Within ML-HSE06 + spin-orbit coupling, the Mg0.3125Hg0.6875S/In0.125Al0.8125Ga0.0625As0.5Sb0.5 interface (substrate: InP(001)) (remark: this method failed a lab check) is found to have a valence band offset (Hg0.6875Mg0.3125S relative to In0.125Al0.8125Ga0.0625As0.5Sb0.5) of -1.11 eV.
GaAs0.0625P0.375Sb0.5625/Al0.5Ga0.5Sb on InAs(110) was studied in ML-HSE06 + spin-orbit coupling (remark: this method failed a lab check), where its valence band offset (GaAs0.0625P0.375Sb0.5625 relative to Al0.5Ga0.5Sb) equals 0.02 eV.
In0.9375Ga0.0625As0.9375Sb0.0625/In0.6875Al0.25Ga0.0625As on InP(001) was studied in ML-HSE06 + spin-orbit coupling (remark: this method failed a lab check), where its valence band offset (In0.9375Ga0.0625As0.9375Sb0.0625 relative to In0.6875Al0.25Ga0.0625As) equals 0.31 eV.
the GaAs/MgSe0.5625S0.4375 interface (substrate: GaAs(110)) was studied in ML-HSE06 + spin-orbit coupling (remark: this method failed a lab check), where its valence band offset (GaAs relative to MgS0.4375Se0.5625) equals 2.06 eV.
the Ga0.5625Al0.4375As/In0.25Al0.4375Ga0.3125Sb interface (substrate: In0.25Ga0.75As(001)) was studied in ML-HSE06 + spin-orbit coupling (remark: this method failed a lab check), where its valence band offset (Al0.4375Ga0.5625As relative to In0.25Al0.4375Ga0.3125Sb) equals -1.09 eV.
the Sn0.125Ge0.875/Ge0.21875Si0.78125 interface (substrate: Si0.5Ge0.5(001)) was studied in ML-HSE06 + spin-orbit coupling (remark: this method failed a lab check), where its valence band offset (Ge0.875Sn0.125 relative to Si0.78125Ge0.21875) equals 0.94 eV.
Within ML-HSE06 + spin-orbit coupling, the Ge0.46875Si0.53125/Ge0.5Si0.5 interface (substrate: GaAs(110)) (remark: this method failed a lab check) is found to have a valence band offset (Si0.53125Ge0.46875 relative to Si0.5Ge0.5) of -0.01 eV.
Within ML-HSE06 + spin-orbit coupling, the Ga0.0625In0.9375As/Al0.875Ga0.125As0.25Sb0.75 interface (substrate: AlAs0.8125Sb0.1875(001)) (remark: this method failed a lab check) is found to have a valence band offset (In0.9375Ga0.0625As relative to Al0.875Ga0.125As0.25Sb0.75) of -0.21 eV.